Estimated by a model fitted to DFT

Fm-3m Co2MnSi(110) on P42/mnm MoO2(100) was studied in estimated r2SCAN+rVV10, where its W_sep equals 1.65 J/m2. IrO₂(100) grown on LaRu₂(100) was studied in estimated r2SCAN+rVV10, where its W_sep equals 4.42 J/m2. Within estimated r2SCAN+rVV10, P-31m Ta2N(11-2-1) on Pnnm CaBr2(100) (remark: this method failed a lab check: work of separation) is found to have a W_sep of 0.6 J/m2. Within estimated r2SCAN+rVV10, NiSi₂(111) grown on LiZnN(100) (remark: this method failed a lab check: work of separation) is found to have a W_sep of 1.15 J/m2.